Machine-learning estimates, not calculations

## monoclinic HfO2 (space group P21/c), Se on O's site next to Sn on Hf's site
surrogate HSE results
complex binding energy (E_F at the CBM, positive if bound): 0.54 eV

## 3C-SiC (space group F-43m), Cl-on-C substitution complexed with a Sn-on-C substitution
ML-predicted HSE results
complex binding energy (Cl_C^{2+} + Sn_C^{0} ⇌ (Cl_C–Sn_C)^{2+}, positive if bound): 0.07 eV

## diamond cubic Si (space group Fd-3m), interstitial Cr next to interstitial Fe
surrogate HSE results
complex binding energy (Cr_i^{+} + Fe_i^{0} ⇌ (Cr_i–Fe_i)^{+}, positive if bound): 0.45 eV

## GaN, O-on-N substitution complexed with a Cu interstitial
ML-HSE results
complex binding energy (E_F at the CBM, positive if bound): 1.09 eV

## α-Al2O3 (space group R-3c), Zr on Al's site next to interstitial Cu
ML-HSE results
complex binding energy (Zr_Al^{-} + Cu_i^{+} ⇌ (Zr_Al–Cu_i)^{0}, positive if bound): 1.8 eV

## rutile TiO2 (space group P42/mnm), Be on Ti's site next to N on O's site
ML-estimated HSE results
complex binding energy (neutral defects, positive if bound): 2.66 eV

## monoclinic ZrO2 (space group P21/c), Ta on Zr's site next to interstitial Mn
ML-predicted HSE results
complex binding energy (Ta_Zr^{0} + Mn_i^{0} ⇌ (Ta_Zr–Mn_i)^{0}, positive if bound): 0.49 eV